Values estimated by a neural network (not calculations).

GeMgFe2 in Fm-3m; ML-r²SCAN; bulk over shear modulus 2.09